{"compound": "Y4Mg3Zr", "space_group": "P4/mbm", "method": "ML-r2SCAN", "ρλ along the most favorable axis [×10⁻¹⁶ Ω m²]": 20.6}
{"compound": "Mg7Pt13", "space_group": "P-3m1", "method": "ML-r2SCAN", "ρλ along the most favorable axis [×10⁻¹⁶ Ω m²]": 14.3}
{"compound": "MgCuPt", "space_group": "Pnma", "method": "ML-r2SCAN", "ρλ along the most favorable axis [×10⁻¹⁶ Ω m²]": 11.4}
{"compound": "La3Pd2", "space_group": "R-3", "method": "ML-r2SCAN", "ρλ along the most favorable axis [×10⁻¹⁶ Ω m²]": 25.3}
{"compound": "Mg7Al13", "space_group": "P-3m1", "method": "ML-r2SCAN", "ρλ along the most favorable axis [×10⁻¹⁶ Ω m²]": 12.4}
{"compound": "Sc3Rh2Pd", "space_group": "P4/mmm", "method": "ML-r2SCAN", "ρλ along the most favorable axis [×10⁻¹⁶ Ω m²]": 10.7}
{"compound": "Cu3Bi", "space_group": "I4/mmm", "method": "ML-r2SCAN", "ρλ along the most favorable axis [×10⁻¹⁶ Ω m²]": 10.9}
{"compound": "CaCu2RuSi", "space_group": "I4mm", "method": "ML-r2SCAN", "ρλ along the most favorable axis [×10⁻¹⁶ Ω m²]": 15.5}
{"compound": "BaPt2ZnSi", "space_group": "P4/nmm", "method": "ML-r2SCAN", "ρλ along the most favorable axis [×10⁻¹⁶ Ω m²]": 12.0}
{"compound": "Ti3Ga5", "space_group": "Pmmm", "method": "ML-r2SCAN", "ρλ along the most favorable axis [×10⁻¹⁶ Ω m²]": 14.0}
{"compound": "RuCo3Ga4", "space_group": "P4/mmm", "method": "ML-r2SCAN", "ρλ along the most favorable axis [×10⁻¹⁶ Ω m²]": 14.8}
{"compound": "V3Ag", "space_group": "Pmmn", "method": "ML-r2SCAN", "ρλ along the most favorable axis [×10⁻¹⁶ Ω m²]": 13.3}
{"compound": "Ni3Cu3Zn2", "space_group": "Pmmm", "method": "ML-r2SCAN", "ρλ along the most favorable axis [×10⁻¹⁶ Ω m²]": 9.2}
{"compound": "BeIn", "space_group": "P4/mmm", "method": "ML-r2SCAN", "ρλ along the most favorable axis [×10⁻¹⁶ Ω m²]": 7.6}
{"compound": "Nb3Zr3FeAs2", "space_group": "P-62m", "method": "ML-r2SCAN", "ρλ along the most favorable axis [×10⁻¹⁶ Ω m²]": 14.4}
{"compound": "Pd3Zn", "space_group": "C2/m", "method": "ML-r2SCAN", "ρλ along the most favorable axis [×10⁻¹⁶ Ω m²]": 9.4}